- Co3W on amorphous Al2O3: ML-DFT-r2SCAN (remark: a learned potential made the glass; this method failed a lab check) effective work function 4.32 eV
- crystalline C3HfN4/amorphous SiO2 gate stack: ML-DFT-r2SCAN (remark: a learned potential made the glass; this method failed a lab check) effective work function 4.03 eV
- crystalline NbAg/amorphous ZrO2 gate stack: ML-DFT-r2SCAN (remark: a learned potential made the glass; this method failed a lab check) effective work function 3.75 eV
- CoRh/amorphous HfO2 gate stack: ML-DFT-r2SCAN (remark: a learned potential made the glass; this method failed a lab check) effective work function 4.63 eV
- crystalline Hf3AlN4/amorphous Al2O3 gate stack: ML-DFT-r2SCAN (remark: a learned potential made the glass; this method failed a lab check) effective work function 4.51 eV
- crystalline Cd/amorphous HfO2 gate stack, with 4.5 O/nm² at the interface: ML-DFT-r2SCAN (remark: a learned potential made the glass; this method failed a lab check) effective work function 4.99 eV
- crystalline HfNbN2/amorphous Al2O3 gate stack, with 2 O/nm² at the interface: ML-DFT-r2SCAN (remark: a learned potential made the glass; this method failed a lab check) effective work function 4.12 eV
- RhTa/amorphous HfO2 gate stack: ML-DFT-r2SCAN (remark: a learned potential made the glass; this method failed a lab check) effective work function 3.94 eV
- LuTi on amorphous HfSiO4: ML-DFT-r2SCAN (remark: a learned potential made the glass; this method failed a lab check) effective work function 3.69 eV
- crystalline Ti3HfN4/amorphous HfO2 gate stack: ML-DFT-r2SCAN (remark: a learned potential made the glass; this method failed a lab check) effective work function 3.61 eV
- crystalline Ag3Cu/amorphous Al2O3 gate stack, with 4.5 O/nm² at the interface: ML-DFT-r2SCAN (remark: a learned potential made the glass; this method failed a lab check) effective work function 6.07 eV
- Ru3Ni/amorphous ZrO2 gate stack: ML-DFT-r2SCAN (remark: a learned potential made the glass; this method failed a lab check) effective work function 4.47 eV
- largely disordered Re3Ca/amorphous Al2O3 gate stack: ML-DFT-r2SCAN (remark: a learned potential made the glass; this method failed a lab check) effective work function 3.43 eV
- Ni3Zr/amorphous ZrO2 gate stack: ML-DFT-r2SCAN (remark: a learned potential made the glass; this method failed a lab check) effective work function 4.00 eV
- Ta3Ca/amorphous HfSiO4 gate stack: ML-DFT-r2SCAN (remark: a learned potential made the glass; this method failed a lab check) effective work function 3.68 eV
- crystalline ScTaC2/amorphous HfO2 gate stack: ML-DFT-r2SCAN (remark: a learned potential made the glass; this method failed a lab check) effective work function 4.44 eV
- AlHf/amorphous ZrO2 gate stack, with 4.5 O/nm² at the interface: ML-DFT-r2SCAN (remark: a learned potential made the glass; this method failed a lab check) effective work function 3.63 eV
- AgOs on amorphous Al2O3 with 2 O/nm² between them: ML-DFT-r2SCAN (remark: a learned potential made the glass; this method failed a lab check) effective work function 4.65 eV
- crystalline W3Rh/amorphous ZrO2 gate stack, with 2 O/nm² at the interface: ML-DFT-r2SCAN (remark: a learned potential made the glass; this method failed a lab check) effective work function 4.21 eV
- crystalline Ta3LuC4/amorphous HfO2 gate stack, with 2 O/nm² at the interface: ML-DFT-r2SCAN (remark: a learned potential made the glass; this method failed a lab check) effective work function 4.71 eV
- Zr3Pt/amorphous HfO2 gate stack: ML-DFT-r2SCAN (remark: a learned potential made the glass; this method failed a lab check) effective work function 3.49 eV
- crystalline Cr3V/amorphous HfO2 gate stack: ML-DFT-r2SCAN (remark: a learned potential made the glass; this method failed a lab check) effective work function 3.93 eV
- V3Zr/amorphous ZrO2 gate stack: ML-DFT-r2SCAN (remark: a learned potential made the glass; this method failed a lab check) effective work function 3.77 eV
- Ru3Au/amorphous HfO2 gate stack: ML-DFT-r2SCAN (remark: a learned potential made the glass; this method failed a lab check) effective work function 4.54 eV